About these data: all values are estimated by a machine-learned model of the named method and are neither calculated nor measured. Some random noise has been added.

This section concerns interstitial tantalum at the boundary between Si(111) and a film of ErAu (remark: an idealized interface), whose minimum segregation energy (interface minus semiconductor interior, at the most favourable site) in estimated DFT (r2SCAN) is -1.86 eV.
The estimated DFT (r2SCAN) number for the bulk-to-interface transfer energy (dopant energy at the best interface site minus that in the semiconductor) of the Al_Si substitutional defect located at the SiGe(001)/Ta2Si boundary (remark: an idealized interface) is -0.09 eV.
For a system consisting of the amorphous Ho2Si2O7/Si(001) heterointerface hosting an extra titanium atom between lattice sites (remark: an idealized interface; a learned potential made the glass), the estimated DFT (r2SCAN) minimum segregation energy (interface minus semiconductor interior, at the most favourable site) is -4.80 eV.
What does estimated DFT (r2SCAN) give for the dopant segregation energy (best interface site relative to the semiconductor interior, negative if the interface is preferred) of the ZrGe2/Ge(001) interface with arsenic on a host lattice site (remark: an idealized interface)? -1.15 eV.
Estimated DFT (r2SCAN) predicts the dopant segregation energy (best interface site relative to the semiconductor interior, negative if the interface is preferred) for an interstitial boron atom at the interface between ErBi and Si(111) (remark: an idealized interface) to be -3.0 eV.
Turning to an extra vanadium atom between lattice sites placed at the Ni3Ge-on-Ge(110) interface (remark: an idealized interface), the estimated DFT (r2SCAN) dopant segregation energy amounts to -2.5 eV.
